Predictions of a model fitted to DFT for real and hypothetical materials (not simulated directly)

| Crystal | Symmetry | Case | Method | Remark | Result |
|---|---|---|---|---|---|
| amorphous Ni$_{38}$B$_{38}$Co$_{24}$ | - | - | ML-DFT (r2SCAN) | a learned potential made the glass | formation energy -0.09 eV/atom |
| La$_2$Ni$_2$Sn$_3$ | Cmcm | (010) facet | ML-r2SCAN+rVV10 | - | surface energy 1.06 J/m² |
| Ni2HfGe | Cmcm | (131) surface | an ML model of the study of adsorption in HSE06+D4 (starting from r2SCAN's structures) | - | adsorption energy of F by HSE06+D4 -2.07 eV |
| Mn$_2$Au$_3$Zn | P2/m | - | ML-DFT (r2SCAN) | - | formation energy -0.28 eV per atom |
| Au$_2$O$_3$ | R-3c | - | ML-DFT (PBEsol) | - | static dielectric constant 15.6 |
| amorphous SiO$_2$/HfO$_2$ stack with an oxide layer whose cations are 50% aluminum and 50% lutetium at a combined areal density of 10.9×10¹⁴ cm⁻² | - | - | ML-DFT (r2SCAN) | a learned potential made the glass; this method failed a lab check; the HfO2 is largely crystalline | threshold shift -0.091 V |
| Cs$_2$SrF$_4$ | Pbam | (010) facet | ML-r2SCAN+rVV10 | - | ionization energy 6.34 eV |
| Cu$_6$Zn$_6$In | Immm | (121) facet | ML-DFT (r2SCAN) | - | surface energy 1.24 J/m² |
| CoAl(110) in contact with TiSi-ended Ti$_5$Si$_3$(10−11) | - | - | ML-r2SCAN+rVV10 | this method failed a lab check | work of separation 3.41 J/m² |
| monolayer h-BN contacted by ZrC(100) | - | - | ML-r2SCAN+rVV10 | - | unrelaxed work of separation 0.36 J/m² |
| C12H14AgF3O2 | Pc | - | ML-r2SCAN+rVV10 | - | hole mass 7.2 m_e |
| Cs$_6$PdPt$_2$S$_8$ | C2/c | - | ML-hybrid DFT (HSE06) | - | predicted band gap 2.10 eV |